cubic TiN(100)/h-YInO$_3$(11$\bar{2}$0) contact / ML-r2SCAN+rVV10 with HSE06 band edges (remark: this method failed a lab check) / electron barrier height 0.04 eV
trigonal PtSe$_2$(0001)/rhombohedral CaCO$_3$(0001) contact / ML-r2SCAN+rVV10 with HSE06 band edges (remark: this method failed a lab check) / electron barrier height 4.73 eV